monoclinic NiCd6Al2Cs6S13 in C2/m by ML-r²SCAN+rVV10 -> effective hole mass 9.8 m0
triclinic PuCuF6 in P-1 by ML-DFT-r2SCAN -> effective hole mass 6.7 m0
monoclinic GeSi2S6 in C2/m by ML-r²SCAN+rVV10 -> effective hole mass 1.33 m0
Al2HfS5 in C2/m by ML-r²SCAN+rVV10 -> effective hole mass 1.10 m0
orthorhombic SnCuYS3 in Cmcm by ML-DFT-r2SCAN -> effective hole mass 1.10 m0
SrMnPuO6 in P-31c by ML-DFT-r2SCAN -> effective hole mass 7.7 m0
tetragonal BiLa2K3Te3Se3 in P4bm by ML-r²SCAN+rVV10 -> effective hole mass 0.87 m0
PbZnI4 in C2/m by ML-r²SCAN+rVV10 -> effective hole mass 1.01 m0
monoclinic BaZnPO4F in P21/c by ML-DFT-r2SCAN -> effective hole mass 9.2 m0
monoclinic Li3H3BrClF4 in P21 by ML-DFT-r2SCAN -> effective hole mass 7.2 m0
monoclinic CrInBr6 in C2 by ML-r²SCAN+U+rVV10 -> effective hole mass 2.65 m0
Ca3AlN3 in Cmce by ML-DFT-r2SCAN -> effective hole mass 2.05 m0
Sr3Br5Cl in C2/c by ML-r²SCAN+rVV10 -> effective hole mass 2.56 m0
trigonal SrNa2Br4 in P-3m1 by ML-r²SCAN+rVV10 -> effective hole mass 2.49 m0
orthorhombic Hf3Ba4O10 in Cmce by ML-DFT-r2SCAN -> effective hole mass 5.7 m0
alpha-lithium hexahydroaluminate by ML-r²SCAN+rVV10 -> effective hole mass 1.30 m0